Within ML-r2SCAN+rVV10, Tl5Se2Cl [I4/mcm] is found to have a distance to the next valence band of 0.29 eV. Within ML-r2SCAN+rVV10, AlMnLaSrO6 [P4/nmm] is found to have a distance to the next valence band of 0.00 eV. Within ML-r2SCAN, PaInO3 [Pm-3m] is found to have a distance to the next valence band of 0.53 eV. Zr4SrN6 [Cmcm] was studied in ML-r2SCAN, where its distance to the next valence band equals 0.00 eV. Within ML-r2SCAN, PdAg3YO4 [C2/c] is found to have a distance to the next valence band of 0.07 eV. TiKF5 [Immm] was studied in ML-r2SCAN, where its distance to the next valence band equals 0.05 eV. RbCuZnSe2 [Cmme] was studied in ML-r2SCAN, where its distance to the next valence band equals 0.20 eV. Within ML-r2SCAN+rVV10, GeOF2 [P2_1] is found to have a distance to the next valence band of 0.00 eV. NpKCs2Cl6 [R-3m] was studied in ML-r2SCAN+rVV10, where its distance to the next valence band equals 0.06 eV. Within ML-r2SCAN+rVV10, IrNaK2Cl6 [P-3m1] is found to have a distance to the next valence band of 0.00 eV. Within ML-r2SCAN+rVV10, C20H13BrO5 [P-1] is found to have a distance to the next valence band of 0.03 eV. Within ML-r2SCAN+rVV10, ZnS2O6·6H2O [P-1] is found to have a distance to the next valence band of 0.03 eV. Within ML-r2SCAN+rVV10, Ag2Na4K3As3O12 [Iba2] is found to have a distance to the next valence band of 0.21 eV. Within ML-r2SCAN+rVV10, Ge7H8N2Ga3 [Pnma] is found to have a distance to the next valence band of 0.00 eV. C12H18Se7 [P-1] was studied in ML-r2SCAN+rVV10, where its distance to the next valence band equals 0.05 eV. Within ML-r2SCAN+rVV10, SnCa5S6 [C2/m] is found to have a distance to the next valence band of 1.19 eV.